These calculated values have been blurred a little, so none is exact

- monoclinic ZrO2, 1NN complex of Sc at a site normally held by Zr with one Ti atom in place of a host Zr atom: approximate HSE06 (remark: the host may rearrange around Sc_Zr–Ti_Zr(+1); the host may rearrange around Sc_Zr–Ti_Zr(+2)) +2/+1 ionization level above the VBM 0.01 eV
- wurtzite AlN, Sc on Al's site next to Sc on Al's site: approximate HSE06 transition level above valence band (0/-1) 5.65 eV
- β-Ga2O3, N substituting for O beside substitutional Hf on the Ga sublattice: approximate HSE06 transition level above valence band (+2/+1) 1.28 eV
- α-quartz SiO2, complex of C at an O site and a Cu atom at an interstitial site: approximate HSE06 0/-1 level relative to the VBM 5.31 eV
- monoclinic HfO2 [P21/c], nearest-neighbour configuration of the Zr_Hf substitutional defect and F at a site normally held by O: approximate HSE06 0/-1 level relative to the VBM 6.02 eV
- 4H-SiC [P63mc], magnesium at a silicon site: approximate HSE06 +1/0 charge-state transition energy above the VBM 0.61 eV